Formula & Theory & Remark & Work of interfacial separation per unit area [J/m2] \\
\hline
Sr(111)/Al$_2$O$_3$(11−20) (corundum structure) & ML-r2SCAN+rVV10 & this method failed a lab check & 1.27 \\